Rough figures, taken from calculations and perturbed at random.

Density functional theory with approximate r2SCAN+rVV10 puts the work of separation for chromium nitride (100) (Fm-3m) deposited on InGaP2(100) (P-4m2) [zincblende (110)] at about 1.20 J m⁻².
Estimated work of separation for selenium(10-10) (P3_121) deposited on germanium dioxide (10-10) (P3_121) (approximate r2SCAN+rVV10): about 0.3 J m⁻².
Here the work of separation for strontium metasilicate (11-1) (C2/c) deposited on neodymium nitride (100) (Fm-3m) is given by approximate r2SCAN+rVV10 as 0.85 J m⁻².
The entry for platinum(111) (Fm-3m) deposited on arsenic telluride (100) (C2/m) (remark: this method failed a lab check: work of separation) records the approximate r2SCAN+rVV10 work of separation as about 2.30 J m⁻².
